Surrogate-model predictions

Task: estimate the ML-predicted r2SCAN+rVV10 result for t-HfO2 (100) with an orthorhombic SrCO3 (001) overlayer.
Answer: work of separation 1.5 J/m²

Task: estimate the ML-predicted r2SCAN+rVV10 result for orthorhombic CaCl2 (100) with a cubic BaSe (100) overlayer.
Answer: work of separation 0.22 J/m²

Q: What does ML-predicted r2SCAN+rVV10 give for trigonal TiS2 (0001) with a cubic LuPd (100) overlayer (remark: this method failed a lab check: work of separation)?
A: The work of separation is 3.3 J/m².

Q: What does ML-predicted r2SCAN+rVV10 give for spinel ZnRh2O4 (110) with an orthorhombic SrHfO3 (010) overlayer?
A: The work of separation is 1.92 J/m².

Q: What does ML-predicted r2SCAN+rVV10 give for the RuSi (110) (caesium chloride type)–K (110) interface (remark: this method has passed no lab check, and failed one on pairs that react)?
A: The work of separation is 1.14 J/m².

Task: estimate the ML-predicted r2SCAN+rVV10 result for wurtzite-kesterite Ag2ZnSiS4 (010) with a rhombohedral Sb (0001) overlayer (remark: this method failed a lab check: work of separation).
Answer: work of separation 0.35 J/m²

Task: estimate the ML-predicted r2SCAN+rVV10 result for half-Heusler YNiSb (110) with a tetragonal MgF2 (100) overlayer.
Answer: work of separation 0.61 J/m²

Task: estimate the ML-predicted r2SCAN+rVV10 result for Cmcm YSi(010) on Pnnm NiSb2(101).
Answer: work of separation 1.91 J/m²

Task: estimate the ML-predicted r2SCAN+rVV10 result for cubic PbS (111) with a rhombohedral RbYS2 (0001) overlayer.
Answer: work of separation 0.93 J/m²

Q: What does ML-predicted r2SCAN+rVV10 give for β-Mn-type Mo3Al2C (100) with a tetragonal Zr9S2 (001) overlayer?
A: The work of separation is 4.8 J/m².

Q: What does ML-predicted r2SCAN+rVV10 give for I41md NbP(001) on Ia-3 Lu2O3(100) (remark: this method failed a lab check: work of separation)?
A: The work of separation is 1.54 J/m².

Q: What does ML-predicted r2SCAN+rVV10 give for fluorite-type PtIn2 (111) with an orthorhombic Ir2Si (100) overlayer?
A: The work of separation is 2.86 J/m².